Machine-learning estimates, not calculations

{"formula": "o-HfO2", "sg": "Pca21", "case": "interstitial Fe beside substitutional W on the Hf sublattice", "xc": "ML-predicted HSE06", "remark": "shallow levels aren't counted", "transition level above valence band (0/-1) [eV]": 4.66}
{"formula": "4H-SiC", "sg": "P63mc", "case": "Cr on C's site next to interstitial H", "xc": "ML-estimated HSE06", "equilibrium binding energy at the conduction band's bottom [eV]": 0.59}
{"formula": "diamond cubic Si", "sg": "Fd-3m", "case": "Sn on Si's site next to interstitial vanadium (V, which isn't a vacancy)", "xc": "estimated HSE06", "E_bind (Sn_Si⁰ + vanadium_i⁺¹ -> (Sn_Si–vanadium_i)⁺¹, energy cost of separating the pair) [eV]": 0.17}
{"formula": "θ-Al2O3", "case": "Hf in place of one Al atom paired with a Mn atom occupying an Al site", "xc": "estimated HSE06", "remark": "shallow levels aren't counted", "ε(-1/-2) − E_V [eV]": 6.24}
{"formula": "zinc blende gallium arsenide", "case": "diffusion of interstitial vanadium, net charge 0", "xc": "estimated hybrid DFT (HSE06)", "migration barrier [eV]": 1.08}
{"formula": "β-Ga2O3", "case": "interstitial O beside an extra, interstitial Ga atom", "xc": "ML-HSE06", "remark": "shallow levels aren't counted", "thermodynamic +3/+1 level above the valence band [eV]": 1.72}